## amorphous Zn41Si29In22Al8 oxide
ML-r2SCAN+rVV10 results
remark: a learned potential made the glass
elastic modulus: 90 GPa

## RhLuGe in Cmmm
ML-r2SCAN results
Drude plasma energy ħΩ_p: 3.66 eV

## La10Al5Ge3Ru3 in I4/mmm
ML-r2SCAN results
bulk modulus B: 61 GPa

## non-crystalline Te0.48Ge0.29Si0.23
ML-HSE06 results
remark: a learned potential made the glass
estimated band gap Eg excluding band-tail states: 1.44 eV

## PdGa/AlN(000-1) interface
ML-r2SCAN results
interfacial energy per unit area (γ_int): 2.03 J/m²

## Pt2Pd2Ir2La in P4/mmm, diffusion of interstitial platinum, path: the easiest
ML-r2SCAN on a learned potential's paths results
E_mig: 1.04 eV

## CaP2O6 in Pmc21
ML-HSE06 results
estimated electronic band gap: 7.49 eV

## Be7C2N2 in R3m, nitrogen antisite on the beryllium site (N_Be)
ML-r2SCAN with HSE06 band edges results
remark: further charges may be stable
donor level (0/+1) above Ev: 0.78 eV